At the ML-r2SCAN level, the trigonal EuZn2P2 (10-13) surface (space group P-3m1) shows a surface energy γ of 0.71 J m⁻². According to ML-r2SCAN, the tetragonal HfTi4C5 (103) surface (space group I4/mmm) has a surface energy γ of 1.98 J m⁻². According to ML-r2SCAN, the orthorhombic Sm3Cu4Si4 (011) surface (space group Immm) has a surface energy γ of 1.43 J m⁻². According to ML-r²SCAN+rVV10, the tetragonal BaCoGe (001) surface (space group P4/nmm) has a surface energy γ of 0.25 J m⁻². At the ML-r²SCAN+rVV10 level, the hexagonal CsYbS2 (10-13) surface (space group P6_3/mmc) shows a surface energy γ of 0.58 J m⁻². At the ML-r2SCAN level, the monoclinic Ba2SiTe4 (20-1) surface (space group P2_1/m) shows a surface energy γ of 0.24 J m⁻². At the ML-r2SCAN level, the tetragonal Sc4MgZn3 (100) surface (space group P4/mmm) shows a surface energy γ of 1.45 J m⁻². According to ML-r2SCAN, the orthorhombic Ba6Hf2Sc7N5 (100) surface (space group Pmmm) has a surface energy γ of 0.43 J m⁻². According to ML-r²SCAN+rVV10, the rhombohedral InGe6Te3Ir4Se5 (10-11) surface (space group R-3) has a surface energy γ of 1.01 J m⁻². According to ML-r2SCAN, the (11-22) surface of CdCrIO6 (space group P312) has a surface energy γ of 1.03 J m⁻². At the ML-r2SCAN level, the orthorhombic K2ZnSi4O10 (211) surface (space group P2_12_12_1) shows a surface energy γ of 1.08 J m⁻². According to ML-r2SCAN, the (211) surface of La3Tl (space group Pm-3m) has a surface energy γ of 0.81 J m⁻².